Estimates for ideal, clean interfaces

estimated r2SCAN+rVV10 predicts that Pnma NiGe(101) on Im-3m Ta(111) has a work of separation W_sep of 4.33 J m⁻². estimated r2SCAN+rVV10 gives Ca4As2O (101) (I4/mmm)/K2UO4 (001) (I4/mmm) a work of separation W_sep of 0.74 J m⁻². estimated r2SCAN+rVV10 gives Pd3B (010) (Pnma)/CuAl2 (110) (I4/mcm) a work of separation W_sep of 3.59 J m⁻². estimated r2SCAN+rVV10 predicts that Ir (110) (Fm-3m)/VIr3 (111) (Pm-3m) has a work of separation W_sep of 5.3 J m⁻². estimated r2SCAN+rVV10 gives VIr3 (110) (Pm-3m)/TmIn3 (110) (Pm-3m) a work of separation W_sep of 3.78 J m⁻². estimated r2SCAN+rVV10 predicts that Pm-3m ZrIr3(100) on Pm-3m BaMoO3(100) has a work of separation W_sep of 3.58 J m⁻². estimated r2SCAN+rVV10 gives Fd-3m ZnAl2S4(100) on I4/mmm Ba2ZrS4(001) a work of separation W_sep of 0.66 J m⁻². estimated r2SCAN+rVV10 gives NbN (10-10) (P-6m2)/MoC (10-10) (P-6m2) a work of separation W_sep of 3.09 J m⁻². estimated r2SCAN+rVV10 gives Al2O3 (01-12) (R-3c)/SrMg2N2 (10-11) (P-3m1) a work of separation W_sep of 1.56 J m⁻². estimated r2SCAN+rVV10 gives Pb (111) (Fm-3m)/Ti3O (0001) (P-31c) a work of separation W_sep of 2.48 J m⁻². estimated r2SCAN+rVV10 predicts that the Pd (001)/LaInO3 (100) interface (remark: this method failed a lab check: a work of adhesion's change between two substrates) has a work of separation W_sep of 1.73 J m⁻². estimated r2SCAN+rVV10 predicts that PtSe2 (0001) (P-3m1)/BaTiF6 (01-12) (R-3m) (remark: this method failed a lab check: work of separation) has a work of separation W_sep of 0.19 J m⁻². estimated r2SCAN+rVV10 predicts that Ni (111) (Fm-3m)/TaBO4 (100) (I41/amd) (remark: this method failed a lab check: work of separation) has a work of separation W_sep of 1.34 J m⁻². estimated r2SCAN+rVV10 predicts that PrMg2 (111) (Fd-3m)/Au (100) (Fm-3m) has a work of separation W_sep of 2.95 J m⁻². estimated r2SCAN+rVV10 predicts that Cd (0001) (P63/mmc)/LaBr3 (10-10) (P63/m) (remark: this method failed a lab check: work of separation) has a work of separation W_sep of 0.28 J m⁻². estimated r2SCAN+rVV10 predicts that NdGa2 (0001) (P6/mmm)/YSi (010) (Cmcm) has a work of separation W_sep of 2.02 J m⁻². estimated r2SCAN+rVV10 gives the Rh (111)/Al-terminated Ti2AlC (0001) interface (remark: this method has passed no lab check, and failed one on pairs that react) a work of separation W_sep of 5.03 J m⁻². estimated r2SCAN+rVV10 predicts that AgBr (110) (Fm-3m)/Ca2Ta2O7 (110) (Fd-3m) has a work of separation W_sep of 0.42 J m⁻². estimated r2SCAN+rVV10 predicts that NiAs (10-11) (P63/mmc)/Sr2NI (0001) (R-3m) (remark: this method failed a lab check: work of separation) has a work of separation W_sep of 0.36 J m⁻². estimated r2SCAN+rVV10 predicts that Nb (110) (Im-3m)/Xe (100) (Fm-3m) (remark: this method failed a lab check: work of separation) has a work of separation W_sep of 0.19 J m⁻². estimated r2SCAN+rVV10 predicts that Ba3V2O8 (0001) (R-3m)/LaOCl (001) (P4/nmm) has a work of separation W_sep of 0.26 J m⁻². estimated r2SCAN+rVV10 predicts that Ca (110) (Fm-3m)/SiO2 (10-10) (P3221) (remark: this method failed a lab check: work of separation) has a work of separation W_sep of 3.32 J m⁻². estimated r2SCAN+rVV10 gives Pm-3m ScPt3(111) on P42/mnm ZnF2(101) (remark: this method failed a lab check: work of separation) a work of separation W_sep of 1.35 J m⁻². estimated r2SCAN+rVV10 predicts that Be (10-11) (P63/mmc)/Ti (0001) (P63/mmc) has a work of separation W_sep of 4.06 J m⁻². estimated r2SCAN+rVV10 gives 4H SiC (11-20)/AlInN2 (010) (Pmc21) [wurtzite (10-10)] a work of separation W_sep of 2.68 J m⁻². estimated r2SCAN+rVV10 gives Pm-3m CsPbBr3(110) on F-43m ZnSe(100) a work of separation W_sep of 0.27 J m⁻². estimated r2SCAN+rVV10 gives LiTl (110) (Pm-3m)/TiAl (001) (P4/mmm) a work of separation W_sep of 2.61 J m⁻². estimated r2SCAN+rVV10 gives Pm-3m YAg(111) on Pbcn FeAl3Si2(001) a work of separation W_sep of 2.96 J m⁻². estimated r2SCAN+rVV10 predicts that FeCo (110) (Pm-3m)/TaTe2 (20-1) (C2/m) has a work of separation W_sep of 1.46 J m⁻². estimated r2SCAN+rVV10 predicts that Pm-3m MgAu(110) on P42/mnm ZnSb2O6(100) (remark: this method failed a lab check: work of separation) has a work of separation W_sep of 2.21 J m⁻². estimated r2SCAN+rVV10 predicts that SrHBr (001) (P4/nmm)/Ge2Sb2Te5 (0001) (P-3m1) has a work of separation W_sep of 0.2 J m⁻². estimated r2SCAN+rVV10 gives Pd3B (001) (Pnma)/TiAl (001) (P4/mmm) a work of separation W_sep of 4.22 J m⁻².